Estimated by a model fitted to DFT

Task: estimate the ML-r2SCAN result for interstitially diffusing Si with charge -2 in zinc-blende ZnSe.
Answer: long-range migration barrier 0.97 eV

Task: estimate the estimated r2SCAN result for the -1 state of interstitially diffusing Au in YF3 (orthorhombic).
Answer: energy barrier for diffusion (excluding formation) 0.96 eV

Task: estimate the ML-estimated HSE06 result for interstitial W atoms [+2] in AlAs (zinc-blende).
Answer: migration barrier 1.33 eV

Task: estimate the ML-HSE06 result for Mo interstitial with charge +3 in SiC (3C).
Answer: rate-limiting migration barrier 2.77 eV